According to ML-r2SCAN and r2SCAN+rVV10, Ra6SeTe5 (space group #12) has an ε_s of 11.4.
At the ML-r2SCAN and r2SCAN+rVV10 level, Cd2Mg2STe3 (space group #5) shows an ε_s of 8.6.
At the ML-r²SCAN level, NZP-type calcium titanium phosphate shows an ε_s of 14.5.
According to ML-r2SCAN+U, with HSE06's ε∞, Mn3PdO8 (space group R-3m) has an ε_s of 12.7.
According to ML-r2SCANh, Lu15O48TaTcW7 (space group #1) has an ε_s of 19.4.
According to ML-r2SCAN and r2SCAN+rVV10, Ca4O3Te (space group #67) has an ε_s of 13.4.
According to ML-r2SCAN and r2SCAN+rVV10, AsCaPSrZn (space group #36) has an ε_s of 15.9.
According to ML-r2SCAN and r2SCAN+rVV10, GaInTe3 (space group #9) has an ε_s of 13.1.
At the ML-r2SCAN+U and HSE06 level, Ca2GaMoO6 (space group P21/c) shows an ε_s of 24.7.
At the ML-r²SCAN level, CaThGe3O9 (space group R-3) shows an ε_s of 15.3.
According to ML-r2SCAN and r2SCAN+rVV10, Cs2P2S6Zr (space group #147) has an ε_s of 9.4.
At the ML-r2SCANh level, AgHgVO4 (space group P-1) shows an ε_s of 11.2.